Estimates from a network trained on simulations for materials that may not exist (not first-principles results)

[ML-r2SCAN] CaRu4GaC2 in P-6m2: volume-normalised absorption cross-section of a small spherical particle in water over 700–1350 nm = 4.85 μm²/μm³
[ML-r2SCAN] Al14ZnSi in Amm2: volume-normalised absorption cross-section of a small spherical particle in water over 700–1350 nm = 0.695 μm²/μm³
[ML-r2SCAN] Sr2MgTi4AuN3 in P4/mmm: volume-normalised absorption cross-section of a small spherical particle in water over 700–1350 nm = 7.39 μm²/μm³
[ML-r2SCAN] BaCu2Zn3 in Cmcm: volume-normalised absorption cross-section of a small spherical particle in water over 700–1350 nm = 4.20 μm²/μm³